Surrogate-model predictions for materials that may not exist (not calculations)

We ran ML-r2SCAN+rVV10 on melt-quenched amorphous Se0.43Ta0.34H0.23 (remark: a learned potential made the glass) and found that its E-modulus is 65 GPa.

We ran ML-DFT-r2SCAN on the LaGe/InP(001) metal-semiconductor junction and found that its interface energy is -0.6 J m⁻².

We ran ML-HSEsol on triclinic Zn8Cd3PbSe12 [P1] and found that its formation energy per atom is -0.8 eV atom⁻¹.

When a pair of Tl_Ti and Ti_Tl antisite defects in monoclinic TlTi2Sc20O21 [C2/m] (charge: 0) is calculated with ML-DFT-r2SCAN, the site-exchange energy for two neighboring atoms is 2.4 eV.

When tetragonal ZnZr5Te4 [I4/m] is calculated with ML-r2SCAN+rVV10, the predicted bandgap is 0.0 eV.

We ran ML-r2SCAN+U on CsIn3O8 [Pbcn] and found that its electron effective mass is 0.6 m_0.

When a pair of Nb_Ba and Ba_Nb antisite defects in cubic NbBa3N4 [Pm-3m] (charge: 0) is calculated with ML-DFT-r2SCAN, the site-exchange energy for two neighboring atoms is 3.4 eV.

We ran ML-r2SCAN with HSE06 band edges on S_N in hexagonal germanium nitride [P6_3/m] (remark: further charges may be stable) and found that its (0/1+) thermodynamic transition level above the valence band edge is 3.3 eV.

When amorphous Te5Ag71S24 is calculated with ML-DFT-r2SCAN (remark: a learned potential made the glass), the low-frequency dielectric constant is 20.

We ran ML-HSE06 + SOC on the interface of MgSe1−xTex (x = 0.875) with AlxGa1−xGe (x = 0.5625), coherently strained to (001)-oriented CdTe (remark: this method failed a lab check) and found that its CBO (Al0.5625Ga0.4375Ge − MgSe0.125Te0.875) is -1.3 eV.

We ran ML-DFT-r2SCAN on the Sr3Ti/SiO2 interface (remark: a learned potential made the glass; this method failed a lab check) and found that its effective work function (EWF) is 2.9 eV.

When monolayer GeSe on Zn(10-10) is calculated with ML-r2SCAN+rVV10, the unrelaxed work of separation W_sep is 0.6 J m⁻².